ML-DFT (r2SCAN) gives YScCF2 (space group P3m1) a static relative permittivity of 29.6.
ML-r2SCAN+U and HSE06 predicts that AlBaCuO5Y (space group #2) has a static relative permittivity of 13.9.
ML-r2SCAN+U and HSE06 predicts that Mg4O9V2 (space group #72) has a static relative permittivity of 8.1.
ML-r2SCAN and r2SCAN+rVV10 predicts that Mg19N10O2Si (space group #194) has a static relative permittivity of 15.5.
ML-DFT (r2SCAN) gives C2CrLiO6 (space group #148) a static relative permittivity of 8.0.
ML-DFT (r2SCAN) predicts that KO3Ta (space group #8) has a static relative permittivity of 43.0.
ML-DFT (r2SCAN) gives BaW2O5(TeO3)2 (space group Cmc21) a static relative permittivity of 23.8.
ML-r2SCAN+U and HSE06 gives F6MnMo (space group #148) a static relative permittivity of 6.40.
ML-r2SCAN and r2SCAN+rVV10 predicts that ordered HoMg0.5Cd0.5InTe4 (space group #82) has a static relative permittivity of 14.5.
ML-DFT (r2SCAN) gives CMg3N2NbO7Sm2 (space group #109) a static relative permittivity of 16.8.
ML-DFT (r2SCAN) predicts that K3La3Se2S4O24 (space group R3m) has a static relative permittivity of 8.5.
ML-DFT (r2SCAN) predicts that AlF6Li3 (space group #223) has a static relative permittivity of 8.6.
ML-DFT (r2SCAN) predicts that O33STa12 (space group #5) has a static relative permittivity of 33.0.
ML-DFT (r2SCAN) predicts that AlF2NSeSi (space group #6) has a static relative permittivity of 6.35.
ML-DFT (r2SCAN) gives La2O48Sr13Ti16 (space group #160) a static relative permittivity of 125.
ML-DFT (r2SCAN) predicts that BaAl4O7 (space group C2/c) has a static relative permittivity of 8.6.
ML-r2SCAN and HSE06 gives CaFeOS (space group #186) a static relative permittivity of 10.5.
ML-r2SCAN+U and HSE06 predicts that Ba2Mn2O8Sn (space group #12) has a static relative permittivity of 12.6.
ML-B3LYP predicts that BeInAlSiS6 (space group P31) has a static relative permittivity of 8.0.
ML-DFT (r2SCAN) predicts that O7Sr3 (space group #5) has a static relative permittivity of 9.7.
ML-r2SCAN and r2SCAN+rVV10 gives SrLuAgS3 (space group C2/m) a static relative permittivity of 16.3.
ML-DFT (r2SCAN) gives Cd2CuInS4 (space group #121) a static relative permittivity of 10.2.
ML-DFT (r2SCAN) gives GaMg2N4Ta (space group #31) a static relative permittivity of 9.6.
ML-DFT (r2SCAN) gives BrNTi (space group #59) a static relative permittivity of 45.4.